Values estimated by a neural network for known or invented materials:

With ML-r2SCAN+rVV10 with HSE06 band edges, we obtain for the zirconium dihydride (101)/Hf₂N₂S(0001) contact (remark: this method failed a lab check) an electron barrier of -0.09 eV.